Estimates, from a fitted model

Columns: ML-estimated band gap [electron-volts]; ML-estimated θ_D [K]
SnMgS3 is 2.31, 311
SrGa2GeSe6 is 2.31, 220
Cc Cs3Nb2AsO11 is 3.71, 253
Ba2Ti5Ag6Se15 is 0.55, 203
Pnma RbI3 is 1.75, 92.8
Cs2SeI6 is 1.30, 103
Mg3Cd4B6Se16 is 2.58, 215
Sm2Zn(MoO4)2(TeO3)2 is 3.41, 307